Estimated by a model fitted to DFT

θ-Al2O3, one Na atom in place of a host Al atom in the first coordination shell of the Mg_Al substitutional defect by ML-predicted HSE06 (remark: shallow levels aren't counted) -> E(+2/+1) − E_VBM 0.04 eV